The accepted ML-estimated forbidden gap of Sc3Sm3Sr7Te15Se is 0.8 eV.

Inset: NdSeF; ML-estimated C11 = 152 GPa.

As discussed, the ML-estimated formation energy of Sn8As21 is -0.06 eV/atom.

Moreover, NiAs3 has an ML-estimated thermal conductivity κ of 7.7 W m⁻¹ K⁻¹.

Caption: CdNa6O4 unit cell. ML-estimated ΔH_f: -1.40 eV/atom.

Table 1. Selected properties of La9Se14. ML-estimated bulk modulus K: 75 GPa

BiLiCs2Br6 is known to have a room-temperature ML-estimated elastic constant C12 of 9.7 GPa.

This thesis concerns Cs6Br4O, which has an ML-estimated volume per atom of 40.1 Å³.

fwiw the ML-estimated heat of formation of TeMg12 is -0.14 eV/atom

In what follows, the ML-estimated lattice constant a of Im-3m IrWTaCaMo is taken as 6.5 Å.

Moreover, Tl9InTe6 has an ML-estimated total thermal conductivity of 0.42 W/(m K).

ErCo2Sb2 (RT): ML-estimated resistivity = 99 μΩ·cm

# ML-estimated thermal conductivity κ of NaBiSeO: 0.399 W/(m K)

LiNdW2O8 / ML-estimated band gap / 3.46 eV

The standard ML-estimated E_g of In2Tl2GeSe6 is 1.53 electron volts.

Here, Ru3Al2K2O10 has an ML-estimated band gap of 0.27 eV.